A fitted model's guesses for known or invented materials.

With ML-r2SCAN+rVV10 with HSE06 band edges, we obtain for Ti-terminated CaTiO3(010) covered by CuAu(101) an electron injection barrier of 0.59 eV.
With ML-DFT (r2SCAN), we obtain for Pd9CuSn2 (space group P4/mmm) a bulk modulus B of 170 GPa.